Output of a DFT surrogate for real and hypothetical materials

## tetragonal GeO2(101)/orthorhombic KCuO2(110) interface
ML-r²SCAN+rVV10 with HSE06 band edges results
barrier height for holes going from GeO2 to KCuO2: -1.04 eV

## cubic NaCl(100)/c-BN(110) interface
ML-r²SCAN+rVV10 with HSE06 band edges results
barrier height for holes going from NaCl to BN: 0.06 eV